Estimated by a model fitted to DFT

alpha-Al2O3, Li_Al-Zr_Al associate by surrogate HSE06 → binding energy (positive if they attract) (Li_Al(0) + Zr_Al(+1) → Li_Al–Zr_Al(+1)) 0.61 eV
3C-SiC, Si-vacancy-assisted migration of Si-site Sn, 2+ charge state by surrogate HSE06 → migration barrier 7.69 eV